- Cs<sub>2</sub>MgSn (Cmcm, #63): ML-r²SCAN (remark: without LO-TO splitting) highest-frequency Γ mode without LO–TO splitting 278 1/cm
- Gd<sub>2</sub>Cu<sub>2</sub>O<sub>5</sub> (I4/mmm, #139): ML-r²SCAN+rVV10 predicted electronic band gap 0.23 eV